* Be2Mn3O8 (space group P63mc): ML-r2SCAN+U (remark: without LO-TO splitting) highest Γ-point phonon frequency 866 cm^-1
* rhombohedral KNa3MoO5 (space group R32, no. 155): ML-evGW0 estimated band gap 6.10 eV
* orthorhombic SiBi2O5 (space group Cmc2_1, no. 36): ML-r²SCAN static dielectric constant 33.2
* C3HF6KO4S2 (space group C2/c): ML-r2SCAN+rVV10 effective mass of electrons 4.1 mₑ
* tetragonal ZnCuSbAs(101) slab (space group P4/mnc, no. 128): ML-r2SCAN+rVV10 γ_surf 0.57 J/m^2
* Si(111) covered by TiTe, with segregated Zn: ML-r²SCAN interface energy E_int 0.50 J/m^2
* cubic Lu2PtZn(110) slab (space group Fm-3m, no. 225): ML-BEEF-vdW, on RPBE's structures H adsorption energy (BEEF-vdW) -0.56 eV
* amorphous Al48Mg22Si19K11 oxide: ML-r2SCAN+rVV10 (remark: a learned potential made the glass) modulus of elasticity 93 GPa